# Learned estimates of DFT results for known or invented materials (not first-principles results)

Cs₂HgGeSe₄ (P2₁/c) / ML-r2SCAN+rVV10 / mean κ_lat at 300 K with no phonon–isotope scattering (r2SCAN phonon BTE) 0.276 W m-1 K-1